Estimates only: a machine-learned model predicted what each named method would give, and no value below is a calculation or measurement. Some random noise has been added.

When the Au-Br pair (Au_Ge–Br_O) in quartz-type GeO2 is treated with ML-estimated HSE06, the binding energy (isolated defects minus complex) for neutral defects is about 4.94 eV.
If you need the binding energy for neutral defects (positive means attraction) for a copper–hafnium defect pair (Cu_i–Hf_i) in hexagonal La2O3, ML-estimated HSE06 gives about 0.6 eV.
In the case of the Ni$_{Cu}$-Li$_{i}$ associate in copper(I) oxide (No. 224), the pairing energy (> 0 is attractive) for neutral pair from neutral constituents from ML-estimated HSE06 is 1.01 eV.
The ML-estimated HSE06 value of the defect-defect binding energy for one molybdenum atom adsorbed on the sheet as a nearest neighbour of tellurium occupying one S site in single-layer MoS₂ (remark: all defects neutral) is 0.26 eV.
Turning to Ca incorporated on the B sublattice neighboring the Mn interstitial (Ca(B)–Mn(i)) in cubic BAs (F-43m), the ML-estimated HSE06 association energy (positive means attraction) for neutral pair from neutral constituents amounts to 2.8 eV.
In the ML-estimated HSE06 description of a Ptᵢ-Ti_In pair in indium gallium zinc oxide (P2/m, no. 10, ordered alloy), the complex binding energy for neutral defects (energy released on pairing) is 0.5 eV.
Density functional theory with ML-estimated HSE06 puts the complex binding energy (positive = bound) for neutral pair from neutral constituents for Ru on La's site next to Sb on La's site in hexagonal La2O3 (P-3m1) at about 0.59 eV.
Within the ML-estimated HSE06 approximation, the pair binding energy for one hydrogen atom in place of a host Se atom with a single titanium atom replacing W as its nearest neighbour in single-layer WSe₂ (remark: all defects neutral) takes the value about 1.1 eV.
The table lists the ML-estimated HSE06 E_bind (neutral defects, energy cost of separating the pair) for a Zr–Ta defect pair (Zr_{Cd}–Ta_{i}) in zincblende cadmium telluride as 1.49 eV.
Here the binding energy (positive if they attract) (between neutral defects) for the complex formed by a Cl dopant on an As site and the Al interstitial (Cl(As)–Al(i)) in cubic AsB (#216) is given by ML-estimated HSE06 as 2.2 eV.
For Se on P's site next to Y on In's site in zinc-blende InP (F-43m), ML-estimated HSE06 gives the pair binding energy for neutral pair from neutral constituents (> 0 is attractive) as 0.71 eV.
System: a pair made of a calcium substitutional on cerium and a cerium vacancy in ceria (CeO₂); functional: ML-estimated HSE06; pair binding energy (isolated defects minus complex) for neutral pair from neutral constituents: -0.5 eV.
Evaluating the pair binding energy for neutral pair from neutral constituents (isolated defects minus complex) for a cobalt dopant on a tungsten site paired with a cobalt dopant on a tungsten site in 2H-WSe2 with ML-estimated HSE06 gives 0.8 eV.
For the association energy for neutral pair from neutral constituents (> 0 is attractive) of a vacancy of Ti next to interstitial H in rutile TiO2 (P42/mnm), ML-estimated HSE06 yields 3.8 eV.
The ML-estimated HSE06 data give the pairing energy (isolated neutral defects minus neutral pair, positive if bound) for an adsorbed cobalt atom immediately neighbouring sulfur occupying one Se site in single-layer WSe₂ as 1.0 eV.
System: Ni(i)–Cr(C) in cubic C (Fd-3m, cubic); functional: ML-estimated HSE06; binding energy (positive if they attract) (between neutral defects): about 4.5 eV.
In the ML-estimated HSE06 description of Mo on B's site next to Sr on B's site in h-BN (P63/mmc), the binding energy (positive if they attract) (between neutral defects) is about 2.28 eV.
